YIn6FeO12 (space group Pnnm), interstitial O / ML-HSE06 hybrid DFT (remark: further charges may be stable) / (+1/0) thermodynamic transition level above the valence band edge 0.80 eV
CsSeCSb (space group Pnma), C vacancy / ML-HSE06 hybrid DFT (remark: further charges may be stable) / (+1/0) thermodynamic transition level above the valence band edge 0.36 eV
ZnGa2O4 (space group Imma), N on O's site / ML-r²SCAN with HSE06 band edges (remark: further charges may be stable) / (+1/0) thermodynamic transition level above the valence band edge 0.79 eV
boron nitride (space group #194), point defect C(N) / ML-DD-RSH-CAM (remark: further charges may be stable) / (+1/0) thermodynamic transition level above the valence band edge 0.80 eV
ordered Sn₀.₂₅Ge₀.₇₅O₂ (space group #71), point defect Cl(O) / ML-HSE06 hybrid DFT (remark: further charges may be stable) / (+1/0) thermodynamic transition level above the valence band edge 3.28 eV
KCu2NbSe4 (space group Ama2), Na on Cu's site / ML-HSE06 hybrid DFT (remark: further charges may be stable) / (+1/0) thermodynamic transition level above the valence band edge 0.07 eV
tetragonal double perovskite GaSr₂SbO₆, point defect Fe(Ga) / ML-r²SCAN with HSE06 band edges (remark: further charges may be stable) / (+1/0) thermodynamic transition level above the valence band edge 0.99 eV
Y2Sc2Te3S3 (space group P1), Y on S's site / ML-r²SCAN with HSE06 band edges (remark: further charges may be stable) / (+1/0) thermodynamic transition level above the valence band edge 1.20 eV
zirconium(IV) selenide (space group #164), point defect F(Se) / ML-r²SCAN+rVV10 with HSE06 band edges (remark: further charges may be stable) / (+1/0) thermodynamic transition level above the valence band edge 0.94 eV
Al₇YN₈ (space group #8), point defect Si(N) / ML-r²SCAN with HSE06 band edges (remark: further charges may be stable) / (+1/0) thermodynamic transition level above the valence band edge 1.95 eV
Mg2GeSiP4 (space group I-4), Ge vacancy / ML-HSE06 hybrid DFT (remark: further charges may be stable) / (+1/0) thermodynamic transition level above the valence band edge 0.96 eV
Ba3Zn3Hg3GeTe11 (space group Pnma), Te on Hg's site / ML-r²SCAN+rVV10 with HSE06 band edges (remark: further charges may be stable) / (+1/0) thermodynamic transition level above the valence band edge 0.29 eV
SiSeS (space group C2/m), Ca on Se's site / ML-DD-RSH-CAM (remark: further charges may be stable) / (+1/0) thermodynamic transition level above the valence band edge 1.96 eV
Cd₂HgO₃ (space group #166), point defect Hᵢ / ML-HSE06 hybrid DFT (remark: further charges may be stable) / (+1/0) thermodynamic transition level above the valence band edge 1.33 eV
lanthanum sulphate (space group #167), point defect V(O) / ML-HSE06 hybrid DFT (remark: further charges may be stable) / (+1/0) thermodynamic transition level above the valence band edge 2.01 eV
ordered CdSn₀.₅Si₀.₅As₂ (space group #82), point defect In(Cd) / ML-HSE06 hybrid DFT (remark: further charges may be stable) / (+1/0) thermodynamic transition level above the valence band edge 0.89 eV
copper cadmium germanium sulfide (space group #31), point defect Fe(Cd) / ML-DD-RSH-CAM (remark: further charges may be stable) / (+1/0) thermodynamic transition level above the valence band edge 0.63 eV
ZnBa₂P₂ (space group #72), point defect P(Ba) / ML-HSE06 hybrid DFT (remark: further charges may be stable) / (+1/0) thermodynamic transition level above the valence band edge 0.56 eV
germanium disulphide (space group #137), point defect Cl(S) / ML-HSE06 hybrid DFT (remark: further charges may be stable) / (+1/0) thermodynamic transition level above the valence band edge 1.40 eV
Sr₅Si₂N₆ (space group #15), point defect Srᵢ / ML-HSE06 hybrid DFT (remark: further charges may be stable) / (+1/0) thermodynamic transition level above the valence band edge 2.65 eV
tungsten(IV) sulfide (space group #194), point defect Mg(S) / ML-r²SCAN+rVV10 with HSE06 band edges (remark: further charges may be stable) / (+1/0) thermodynamic transition level above the valence band edge 0.55 eV
copper tantalum telluride (space group #215), point defect Hᵢ / ML-HSE06 hybrid DFT (remark: further charges may be stable) / (+1/0) thermodynamic transition level above the valence band edge 0.55 eV
tantalum oxide nitride (space group #14), point defect V(O) / ML-HSE06 hybrid DFT (remark: further charges may be stable) / (+1/0) thermodynamic transition level above the valence band edge 2.61 eV
cadmium diarsenide (space group #98), point defect Hᵢ / ML-HSE06 hybrid DFT (remark: further charges may be stable) / (+1/0) thermodynamic transition level above the valence band edge 0.94 eV